Estimates, from a fitted model

Columns: ML-estimated band gap [electron-volts]; ML-estimated compression modulus [GPa]; ML-estimated formation enthalpy [eV/at.]; ML-estimated modulus of rigidity [gigapascals]; ML-estimated thermal conductivity κ [W/(m K)]
strontium iron niobate (Sr2FeNbO6): 2.12, 160, -2.9, 77, 3.41
Mg2Ge0.88Si0.12: 0.70, 54, -0.34, 46.5, 4.12
Al0.58In0.42As (aluminum indium arsenide): 1.74, 70, -0.47, 35.7, 7.3
CeBiS3 (cerium bismuth sulfide): 0.87, 58, -1.4, 27.4, 0.73
Rh2S2O7: 2.60, 56, -1.1, 36.6, 7.0
MgAg2Ge2S6 [Cc]: 2.58, 44, -0.61, 18.2, 0.53
Cr0.4V0.6AgP2S6: 1.06, 30, -0.49, 14.7, 1.48
Rb3Nd6BrO10: 4.44, 79, -3.2, 36.4, 1.24
BaCu2CaSe4 (barium copper calcium selenide) [I-42m]: 1.17, 47, -1.2, 21.6, 0.84
As0.18P0.82: 0.17, 29, -0.04, 22.6, 12.4
KTmGe0.8Zr0.2Se4: 1.92, 27, -1.3, 14.5, 0.82
Fe2Br2C [P-3m1]: 2.03, 29, -0.29, 14.9, 3.55
Ca3Al2CS4: 2.56, 63, -1.6, 37.4, 2.59
Rb2Cr2S7 (rubidium chromium sulfide) [P-1]: 1.35, 20, -0.9, 11.0, 1.21
Ca4ScMn3O12: 1.64, 170, -2.8, 92, 2.28
PbSbO2Br0.92I0.08 [I4/mmm]: 2.63, 44, -1.3, 21.3, 0.74